## Zr$_2$TiAu (space group No. 131)
ML-r2SCAN results
plasma frequency: 2.81 eV

## Mn$_2$ZnSi$_3$Au$_{11}$ (space group No. 160)
ML-r2SCAN results
plasma frequency: 4.05 eV

## CaPd$_2$ (space group No. 139)
ML-r2SCAN results
plasma energy in r2SCAN: 4.26 eV

## BaSr2CaIn12 (space group Pmm2)
ML-r2SCAN results
plasma frequency: 4.23 eV